Estimated by a model fitted to DFT

Formula; Method; Ideal work of separation (W_sep) [J/m2]
R-3m KPrO2(10-14)/P-3m1 Mg3Nb6O11(11-20) interface; surrogate r2SCAN+rVV10; 1.2